{"formula": "In₀.₆₈₇₅Ga₀.₃₁₂₅As₀.₁₂₅P₀.₈₇₅/AlGaP (75% Al) heterojunction, (001) orientation, at the in-plane lattice constant of GaAs", "xc": "ML-HSE06 + SOC", "predicted E_g(second layer) [eV]": 1.85}
{"formula": "InGaP (31.25% In)/AlP heterojunction, (001) orientation, at the in-plane lattice constant of GaAs", "xc": "ML-HSE06 + SOC", "predicted E_g(second layer) [eV]": 1.87}
{"formula": "In₀.₆₂₅Al₀.₂₅Ga₀.₁₂₅As/InAlAs (50% In) heterojunction, (110) orientation, at the in-plane lattice constant of GaP₀.₄₃₇₅Sb₀.₅₆₂₅", "xc": "ML-HSE06 + SOC", "predicted E_g(second layer) [eV]": 1.49}
{"formula": "In₀.₃₁₂₅Al₀.₄₃₇₅Ga₀.₂₅N/AlGaN (6.25% Al) heterojunction, (0001) orientation, at the in-plane lattice constant of In₀.₂₅Ga₀.₇₅N", "xc": "ML-HSE06 + SOC", "predicted E_g(second layer) [eV]": 2.86}
{"formula": "MgSSe (62.5% Se)/Al₀.₄₃₇₅Ga₀.₅₆₂₅As₀.₅Sb₀.₅ heterojunction, (001) orientation, at the in-plane lattice constant of In₀.₆₈₇₅Al₀.₃₁₂₅P", "xc": "ML-HSE06 + SOC", "predicted E_g(second layer) [eV]": 1.38}
{"formula": "Al0.375Ga0.625Sb/AlAs0.0625Sb0.9375 on GaSb(110)", "xc": "ML-HSE06 + SOC", "predicted E_g(second layer) [eV]": 1.49}
{"formula": "In₀.₈₁₂₅Ga₀.₁₈₇₅As₀.₅₆₂₅P₀.₄₃₇₅/InAlAs (25% In) heterojunction, (001) orientation, at the in-plane lattice constant of InP", "xc": "ML-HSE06 + SOC", "predicted E_g(second layer) [eV]": 1.76}
{"formula": "Si0.90625Sn0.09375/Si0.90625Ge0.09375 on GaAs0.9375P0.0625(110)", "xc": "ML-HSE06 + SOC", "predicted E_g(second layer) [eV]": 0.89}
{"formula": "CdSSe (68.75% Se)/GaSb heterojunction, (001) orientation, at the in-plane lattice constant of Zn₀.₅Cd₀.₅Te", "xc": "ML-HSE06 + SOC", "predicted E_g(second layer) [eV]": 0.385}
{"formula": "GaAs/Al₀.₂₅Ga₀.₇₅As₀.₃₇₅P₀.₆₂₅ heterojunction, (001) orientation, at the in-plane lattice constant of GaAs", "xc": "ML-HSE06 + SOC", "predicted E_g(second layer) [eV]": 1.78}
{"formula": "In₀.₁₂₅Al₀.₃₇₅Ga₀.₅N/In₀.₃₁₂₅Al₀.₁₈₇₅Ga₀.₅N heterojunction, (0001) orientation, at the in-plane lattice constant of GaN", "xc": "ML-HSE06 + SOC", "predicted E_g(second layer) [eV]": 2.37}
{"formula": "Al0.125Ga0.875As/Al0.75Ga0.25As on GaAs(110)", "xc": "ML-HSE06 + SOC", "predicted E_g(second layer) [eV]": 1.96}
{"formula": "InAlP (81.25% In)/AlGaAs (81.25% Al) heterojunction, (001) orientation, at the in-plane lattice constant of GaAs", "xc": "ML-HSE06 + SOC", "predicted E_g(second layer) [eV]": 1.97}
{"formula": "GaAsSb (62.5% Sb)/Hg₀.₅Mg₀.₅S₀.₈₇₅Se₀.₁₂₅ heterojunction, (001) orientation, at the in-plane lattice constant of InP", "xc": "ML-HSE06 + SOC", "predicted E_g(second layer) [eV]": 1.87}
{"formula": "InP/Hg₀.₁₈₇₅Cd₀.₅Mg₀.₃₁₂₅S heterojunction, (001) orientation, at the in-plane lattice constant of InP", "xc": "ML-HSE06 + SOC", "predicted E_g(second layer) [eV]": 2.19}
{"formula": "ZnO/Al0.125Ga0.875N on ZnO(0001)", "xc": "ML-HSE06 + SOC", "predicted E_g(second layer) [eV]": 3.11}
{"formula": "InAlP (18.75% In)/AlGaAs (31.25% Al) heterojunction, (001) orientation, at the in-plane lattice constant of GaAs", "xc": "ML-HSE06 + SOC", "predicted E_g(second layer) [eV]": 1.71}
{"formula": "InP/Al₀.₂₅Ga₀.₇₅As₀.₇₅Sb₀.₂₅ heterojunction, (001) orientation, at the in-plane lattice constant of InP", "xc": "ML-HSE06 + SOC", "predicted E_g(second layer) [eV]": 0.96}
{"formula": "InGaAs (87.5% In)/Ge heterojunction, (001) orientation, at the in-plane lattice constant of GaAs", "xc": "ML-HSE06 + SOC", "predicted E_g(second layer) [eV]": 0.69}
{"formula": "ZnCdSe (68.75% Zn)/ZnSSe (87.5% Se) heterojunction, (001) orientation, at the in-plane lattice constant of Zn₀.₇₅Cd₀.₂₅Se", "xc": "ML-HSE06 + SOC", "predicted E_g(second layer) [eV]": 2.20}
{"formula": "HgMgS (6.25% Hg)/InAlP (12.5% In) heterojunction, (001) orientation, at the in-plane lattice constant of GaAs", "xc": "ML-HSE06 + SOC", "predicted E_g(second layer) [eV]": 2.03}
{"formula": "SiGe (96.875% Ge)/GaPSb (31.25% Sb) heterojunction, (001) orientation, at the in-plane lattice constant of GaAs", "xc": "ML-HSE06 + SOC", "predicted E_g(second layer) [eV]": 1.41}
{"formula": "InGaSb (18.75% In)/AlGaSb (93.75% Al) heterojunction, (001) orientation, at the in-plane lattice constant of GaAs", "xc": "ML-HSE06 + SOC", "predicted E_g(second layer) [eV]": 0.71}
{"formula": "InGaAs (81.25% In)/SiGe (3.125% Ge) heterojunction, (110) orientation, at the in-plane lattice constant of Ge", "xc": "ML-HSE06 + SOC", "predicted E_g(second layer) [eV]": 0.89}